Surrogate-model predictions

Task: estimate the ML-estimated r2SCAN+rVV10 result for Cmc21 WP2(010) on R-3m Y2C(10-14).
Answer: ideal work of separation 2.43 J/m²

Task: estimate the ML-estimated r2SCAN+rVV10 result for Sr(0001) (P6$_{3}$/mmc) on SbI$_{3}$(0001) (R-3) (remark: this method failed a lab check: work of separation).
Answer: ideal work of separation 1.68 J/m²

Task: estimate the ML-estimated r2SCAN+rVV10 result for Cmcm ScGe(111) on P63/mmc Ti3AlC2(0001).
Answer: ideal work of separation 3.3 J/m²

Task: estimate the ML-estimated r2SCAN+rVV10 result for SrAs(10-10) (P-62m) on SrZnF$_{4}$(101) (I4$_{1}$/a).
Answer: ideal work of separation 1.57 J/m²